About these data: all values are estimated by a machine-learned model of the named method and are neither calculated nor measured. Some random noise has been added.

Note that the ML-HSE06 association energy (energy released on pairing, with all species neutral) for In substituting for Mo immediately neighbouring interstitial Al in bulk 2H-MoS2 is 1.99 eV.
When amorphous Si0.7Ge0.3O2 on Si(001) with Cu at an interstitial site at the interface (remark: an idealized interface; a learned potential made the glass) is treated with ML-r2SCAN, the minimum segregation energy (interface minus semiconductor interior, at the most favourable site) is -0.97 eV.
Within ML-HSE06, the trap binding energy (last interstitial only, all species neutral, positive if trapped) for one Zr atom in an interstitial position held at a vacant site bordered by three Te in substitutional positions in germanium comes to 1.4 eV.
Going by ML-r2SCAN, the relaxed film-substrate work of separation for the Cu(111)-on-Sc-ended aluminium diboride-type ScB2(0001) interface carrying 13.0 C atoms per square nanometre (remark: not checked against measurements) should be 2.2 J/m2.
Within the ML-r2SCAN approximation, the relaxed adhesion energy (work per area to split the interface, minimized over which surface keeps the impurity) for Cu(111)/tugarinovite-type MoO2(010) with C at a coverage of 0.42 ML between film and substrate (remark: not checked against measurements) takes the value 1.0 J/m2.
Q: What is the ML-HSE06 binding energy (drop in energy from two distant neutral defects to one neutral pair) for monolayer WSe2 containing an added Al atom on top of the layer and an extra W atom on the monolayer as nearest neighbours? A: 0.67 eV.
For a single B2GaV defect in Ge, ML-HSE06 gives the total neutral-cluster binding energy as 0.6 eV.
The ML-r2SCAN impurity-modified work of separation for W(110) on Mo-ended CuAl2-type Mo2B(001) with 4.9e14 atoms/cm² of Cr between them (remark: not checked against measurements) is 4.38 J/m².
Based on ML-r2SCAN+rVV10, the relaxed work of separation for the CuAu(101)/SnO2(101) (rutile structure) stack with Zr at a dose of 1.2e15 cm^-2 between the layers (remark: this method failed a lab check: a work of adhesion's change between two substrates) is estimated at 2.98 J/m².
For reference, the ML-HSE06 pair binding strength (energy by which the neutral pair lies below its separate neutral constituents) for one Sc atom in an interstitial position and Se on the P sublattice on neighbouring sites in GaP is -0.1 eV.
In this work, the pair binding strength (energy by which the neutral pair lies below its separate neutral constituents) for a defect pair in 4H-SiC with the N interstitial next to S occupying one C site at the ML-HSE06 level is about 2.0 eV.
Within the ML-HSE06 approximation, the association energy (energy released on pairing, with all species neutral) for In2O3 (Ia-3) containing Ge at a site normally held by In and the Ti_In substitutional defect as nearest neighbours takes the value about 0.0 eV.
We report the ML-HSE06 binding energy (energy released when two neutral defects form a neutral pair) for a single As atom replacing Ge as a nearest neighbour of a vacant O site in quartz-type GeO2 as 1.29 eV.
For Sb on Si(110) with one Te atom in place of a host Si atom at the interface (remark: an idealized interface), the segregation energy (dopant energy at the best interface site minus that inside the semiconductor) expected from ML-r2SCAN is about -1.5 eV.
The sequential binding energy (energy with which the preformed neutral cluster holds one further neutral interstitial) for germanium containing an extra Al atom between lattice sites attached to the vacancy-centred Bi3V cluster, according to ML-HSE06, is 2.57 eV.
Result for a single Cu interstitial sitting between the Y film and the Si(111) surface (remark: an idealized interface), ML-r2SCAN level, dopant segregation energy (positive if the dopant prefers the semiconductor interior to every interface site): -2.3 eV.
As for the nearest-neighbour pair of the Sn_Zn substitutional defect and the As-on-O substitution in wurtzite ZnO, the pair binding energy (neutral charge states, negative if unbound) with ML-HSE06 comes out at 2.3 eV.
